Approximate values from a learned model for materials that may not exist

When interstitial hydrogen in Al2SiO5 (#2) is calculated with an ML model of the study of a defect (r2SCAN, against HSE06's band edges) (remark: further charges may be stable), the defect's formation energy in mid-gap, under the growth that favours it is 1.9 eV.
We ran ML-r2SCAN+rVV10 with HSE06 band edges on a missing calcium atom in BaCaMgAs2 (#36) (at the chemical potential limit most favorable to the defect) (remark: further charges may be stable) and found that its formation energy with Fermi level in mid gap is 1.8 eV.
We ran ML-r2SCAN with HSE06 band edges on S vacancy in Cu2ZnSiS4 (Pc) (in the growth that favours it most) (remark: further charges may be stable) and found that its formation energy with Fermi level in mid gap is 2.1 eV.
We ran an ML model of the study of a defect (r2SCAN+rVV10, against HSE06's band edges) on interstitial bromine in Sn3GeTe4 (#160) (remark: further charges may be stable) and found that its defect's formation energy in mid-gap, under the growth that favours it is 1.8 eV.
When interstitial hydrogen in Al2AsSb (#122) (at the chemical potential limit most favorable to the defect) is calculated with ML-r2SCAN+rVV10 with HSE06 band edges (remark: further charges may be stable), the formation energy with Fermi level in mid gap is 1.6 eV.
When manganese on the iodine site in Mg2InGaI6 (#11) is calculated with an ML model of the study of a defect (r2SCAN+rVV10, against HSE06's band edges) (remark: further charges may be stable), the defect's formation energy in mid-gap, under the growth that favours it is 2.5 eV.
When bromine on the sulfur site in Sc2Te2S (#166) (at the chemical potential limit most favorable to the defect) is calculated with ML-r2SCAN+rVV10 with HSE06 band edges (remark: further charges may be stable), the formation energy with Fermi level in mid gap is 0.0 eV.
When sulfur on the oxygen site in Li3Zn2SbO6 (#12) (at the chemical potential limit most favorable to the defect) is calculated with ML-r2SCAN with HSE06 band edges (remark: further charges may be stable), the formation energy with Fermi level in mid gap is 2.0 eV.
We ran ML-r2SCAN+rVV10 with HSE06 band edges on sulfur on the chlorine site in AcCl3 (#176) (at the chemical potential limit most favorable to the defect) (remark: further charges may be stable) and found that its formation energy with Fermi level in mid gap is 0.8 eV.
When a missing oxygen atom in Ca3ZnO4 (#8) (at the chemical potential limit most favorable to the defect) is calculated with ML-r2SCAN with HSE06 band edges (remark: further charges may be stable), the formation energy with Fermi level in mid gap is 0.5 eV.
When Tb on In's site in Cu2HgIn2S5 (Cm) (in the growth that favours it most) is calculated with ML-r2SCAN with HSE06 band edges (remark: further charges may be stable), the formation energy with Fermi level in mid gap is 0.9 eV.
We ran an ML model of the study of a defect (r2SCAN, against HSE06's band edges, with one trapped carrier's self-interaction removed) on a calcium-on-bismuth antisite in CaBi2O4 (#227) (remark: further charges may be stable) and found that its defect's formation energy in mid-gap, under the growth that favours it is -0.3 eV.